Estimated by a model fitted to DFT

Compound  Symmetry  Case  Method  Result
polar orthorhombic HfO2  -  Ti_Hf substitution beside As replacing a Hf atom  surrogate HSE06  defect-pair binding energy for As_Hf(-3) + Ti_Hf(-2) → As_Hf–Ti_Hf(-5) -0.39 eV
zinc-blende SiGe  F-43m  Mg on Si's site next to Sb on Ge's site, an ordered alloy  ML-HSE06  binding energy (positive if they attract) (Mg_Si(-1) + Sb_Ge(+1) → Mg_Si–Sb_Ge(0)) 0.74 eV
hafnon (HfSiO4)  -  C on O's site next to P on Si's site  surrogate HSE06  reaction energy gain for C_O(-1) + P_Si(+1) → C_O–P_Si(0) 1.45 eV
3C-SiC  -  P_Si substitution paired with a sulfur atom occupying a carbon site  ML-predicted HSE06  pair binding energy for a Fermi level at mid-gap -1.47 eV
MgO  Fm-3m  substitutional Ti on the Mg site with substitutional Sn on the Mg site as its nearest neighbour  estimated HSE06  complex binding energy for total charge 0 0.37 eV
rutile SnO2  -  Mo on Sn's site next to Mo on Sn's site  ML-HSE06  binding energy (Fermi level at the valence band's top) -1.23 eV
rutile TiO2  -  nearest-neighbor pair of substitutional Zn on the Ti sublattice and a N_O substitution  ML-predicted HSE06  binding energy, neutral complex from neutral partners 2.59 eV
cubic Y2O3  Ia-3  complex of In at an Y site and a V_O vacancy  ML-HSE06  binding energy of the +2 complex 0.52 eV
wurtzite GaN  -  Be_i-Li_i pair  estimated HSE06  binding energy (positive if they attract) (between neutral defects) -0.13 eV
cubic BAs  F-43m  beryllium interstitial paired with an iron atom at an interstitial site  ML-predicted HSE06  binding energy (positive if they attract) (between neutral defects) 0.45 eV
α-quartz SiO2  -  Ca on Si's site next to Ge on Si's site  ML-predicted HSE06  binding energy of the complex formed via Ca_Si(+2) + Ge_Si(0) → Ca_Si–Ge_Si(+2) 0.32 eV
α-Al2O3  -  nearest-neighbour pair of P substituting for Al and Lu substituting for Al  estimated HSE06  reaction energy gain for Lu_Al(0) + P_Al(-2) → Lu_Al–P_Al(-2) 0.71 eV
β-Si3N4  P63/m  complex of substitutional Sc on the Si sublattice and a Li interstitial  surrogate HSE06  stabilization energy of the pair in Sc_Si(-1) + Li_i(+1) → Sc_Si–Li_i(0) 0.92 eV
wurtzite ZnO  P63mc  Na substituting for Zn immediately neighbouring a single Na atom replacing Zn  estimated HSE06  binding energy (positive if they attract) (Na_Zn(-1) + Na_Zn(-1) + h⁺ → Na_Zn–Na_Zn(-1)) -0.07 eV
diamond (C)  -  F_i-H_i pair  surrogate HSE06  pair binding energy at total charge 0 2.63 eV
HfZrO4  Pc  In on Hf's site next to interstitial Cr, an ordered alloy  estimated HSE06  association energy for In_Hf(-1) + Cr_i(0) → In_Hf–Cr_i(-1) 0.24 eV